Estimates for ideal, clean interfaces

compound, functional, remark, result
rock-salt HgPo(110) deposited on trigonal SiO2(01-11), ML-r2SCAN+rVV10, this method failed a lab check: work of separation, interface separation energy 0.63 J m-2
cubic LaRu2(111) deposited on cubic K2O(111), ML-r2SCAN+rVV10, this method failed a lab check: work of separation, interface separation energy 1.11 J m-2
tetragonal MnPd(110) deposited on cubic TiIr3(110), ML-r2SCAN+rVV10, -, interface separation energy 4.23 J m-2
Ir(111) on V-ended SrVO3(001) (cubic perovskite structure), ML-r2SCAN+rVV10, "this method has passed no lab check, and failed one on pairs that react", work of interfacial separation per unit area 1.76 J m-2
P-3m1 Ta2C(0001) on Pm-3m ScPd3(100), ML-r2SCAN+rVV10, -, interface separation energy 4.95 J m-2
Td-TaIrTe4(001) deposited on orthorhombic CuSbS2(001), ML-r2SCAN+rVV10, this method failed a lab check: work of separation, interface separation energy 0.43 J m-2
cubic AuZn(110) deposited on hexagonal Nb2AlC(10-10), ML-r2SCAN+rVV10, -, interface separation energy 2.32 J m-2
bcc Cr(100) deposited on trigonal Ac2O3(01-11), ML-r2SCAN+rVV10, this method failed a lab check: work of separation, interface separation energy 1.01 J m-2
tetragonal Sr2TiO4(001) deposited on orthorhombic SrSnO3(001), ML-r2SCAN+rVV10, -, interface separation energy 0.94 J m-2
hexagonal Tc(0001) deposited on tetragonal CdAs2(100), ML-r2SCAN+rVV10, this method failed a lab check: work of separation, interface separation energy 2.33 J m-2
cubic RuAl(111) deposited on orthorhombic Ca2SnO4(010), ML-r2SCAN+rVV10, this method failed a lab check: work of separation, interface separation energy 2.59 J m-2
orthorhombic Rb2P3(001) deposited on cubic MgSe2(100), ML-r2SCAN+rVV10, -, interface separation energy 0.44 J m-2
cubic DyH2(111) deposited on orthorhombic V3B4(001), ML-r2SCAN+rVV10, -, interface separation energy 2.73 J m-2
cubic CoAl(100) deposited on tetragonal TiAl(110), ML-r2SCAN+rVV10, -, interface separation energy 6.61 J m-2
Nb(110) on top of ZnTiO3(0001) (ilmenite structure), ML-r2SCAN+rVV10, this method failed a lab check: a work of adhesion's change between two substrates, work of interfacial separation per unit area 1.67 J m-2
P6/mmm MgB2(10-11) on P-62m Pd2Si(11-21), ML-r2SCAN+rVV10, -, interface separation energy 2.41 J m-2
Mg(0001) on top of Zr-terminated SrZrO3(101) (orthorhombic perovskite structure), ML-r2SCAN+rVV10, this method failed a lab check: a work of adhesion's change between two substrates, work of interfacial separation per unit area 0.91 J m-2
P63/mmc Zr(10-11) on P4/nmm Ba2OTe(001), ML-r2SCAN+rVV10, this method failed a lab check: work of separation, interface separation energy 0.95 J m-2
Cmcm LaRh(010) on P63/mmc YSF(10-10), ML-r2SCAN+rVV10, this method failed a lab check: work of separation, interface separation energy 1.09 J m-2
rhombohedral RbTmO2(0001) deposited on rhombohedral InF3(01-12), ML-r2SCAN+rVV10, -, interface separation energy 0.53 J m-2
cubic HoTe(100) deposited on tetragonal Zr9S2(001), ML-r2SCAN+rVV10, -, interface separation energy 1.84 J m-2
trigonal HfTe2(0001) deposited on B20 PdGa(100), ML-r2SCAN+rVV10, -, interface separation energy 0.76 J m-2
fcc Ag(111) deposited on trigonal Ag2F(01-11), ML-r2SCAN+rVV10, -, interface separation energy 1.65 J m-2
cubic YNiBi(100) deposited on cubic ScAuSn(100), ML-r2SCAN+rVV10, -, interface separation energy 3.05 J m-2
Pnma NiSi(111) on P6/mmm VB2(10-12), ML-r2SCAN+rVV10, -, interface separation energy 4.38 J m-2
R-3m Ca2PI(0001) on P-3m1 BaMg2Sb2(0001), ML-r2SCAN+rVV10, -, interface separation energy 0.2 J m-2
cubic TiC(100) deposited on tetragonal LaOBr(001), ML-r2SCAN+rVV10, this method failed a lab check: work of separation, interface separation energy 0.38 J m-2
tetragonal Ca4Sb2O(001) deposited on monoclinic Y2Si2O7(110), ML-r2SCAN+rVV10, -, interface separation energy 0.99 J m-2
rhombohedral Y2C(0001) deposited on tetragonal MgF2(101), ML-r2SCAN+rVV10, this method failed a lab check: work of separation, interface separation energy 1.01 J m-2
tetragonal Na2HgO2(001) deposited on cubic CsHgF3(100), ML-r2SCAN+rVV10, -, interface separation energy 1.02 J m-2
I4/mmm Rb2CaH4(001) on Pca21 PtGeSe(100), ML-r2SCAN+rVV10, -, interface separation energy 0.69 J m-2
B2 VTc(100) deposited on hexagonal Mg(10-10), ML-r2SCAN+rVV10, -, interface separation energy 3.11 J m-2